Surrogate-model predictions

Compound, Method, Remark, Work of separation [J/m²]
TiAl(101)/Mo2B(101) interface, estimated r2SCAN+rVV10, "this method has passed no lab check, and failed one on pairs that react", 4.1
Pm-3n V3Sb(110) on Fm-3m Pt(111), estimated r2SCAN+rVV10, -, 6.28
I-42d CuBS2(110) on Fm-3m LiH(100), estimated r2SCAN+rVV10, -, 0.37
I41/amd MoB(001) deposited on I4/mcm Fe2B(001), estimated r2SCAN+rVV10, -, 6.18
Pm-3m NdHg(111) deposited on P63/mmc Tc(0001), estimated r2SCAN+rVV10, -, 3.01
Fm-3m Rh2P(100) deposited on Pnma ZrPtGe(001), estimated r2SCAN+rVV10, -, 4.34
Pm-3n Cr3Si(100) deposited on P63/mmc Nb2AlC(0001), estimated r2SCAN+rVV10, -, 5.12
I4/mmm Mn3Ga(001) deposited on P-6m2 MoC(10-10), estimated r2SCAN+rVV10, -, 4.6
Fm-3m LaP(100) deposited on Fm-3m Na2Te(110), estimated r2SCAN+rVV10, -, 0.47
Fd-3m LaRh2(100) deposited on P63mc Ru7B3(0001), estimated r2SCAN+rVV10, -, 3.67
Fdd2 Sr3As4(010) deposited on P63mc MgTe(10-10), estimated r2SCAN+rVV10, -, 0.77
R-3m Sb2Te2Se(0001) deposited on R-3c GaBO3(10-14), estimated r2SCAN+rVV10, -, 0.33
P63/mmc NiSb(10-11) deposited on I4/mcm Mo2B(001), estimated r2SCAN+rVV10, -, 3.64
Fm-3m Na2Se(110) deposited on Fm-3m Tl2PtCl6(110), estimated r2SCAN+rVV10, -, 0.41
Fm-3m VN(100) deposited on R-3m BaGeF6(01-12), estimated r2SCAN+rVV10, this method failed a lab check: work of separation, 0.73
Pm-3m CoGa(110) deposited on P6/mmm NbAu2(10-11), estimated r2SCAN+rVV10, -, 3.19